Surrogate-model predictions

ML-predicted r2SCAN+rVV10 predicts that hexagonal TaB$_2$(10$\bar{1}$1)/rhombohedral GeSb$_2$Te$_4$(0001) (remark: this method failed a lab check: work of separation) has an ideal work of separation (W$_{sep}$) of 0.75 J/m2.